Approximate values from a learned model for materials that may not exist (not first-principles results):

[ML-r2SCAN+rVV10] SnO2(110) covered by Al(001) (remark: this method failed a lab check): separation work = 1.99 J m-2
[ML-r2SCAN meta-GGA] Zr4CoAs (space group P4/mcc), (100) surface: work function φ = 3.77 eV